# Predictions of a model fitted to DFT for known or invented materials

[ML-r2SCAN] Mg(OBr)F (P2₁2₁2₁, #19): highest polar longitudinal frequency = 799 cm-1
[ML-r2SCAN] Sr₃YPt₈ (R3m, #160): absorption of a small sphere in water (700 to 1350 nm) = 5.14 μm²/μm³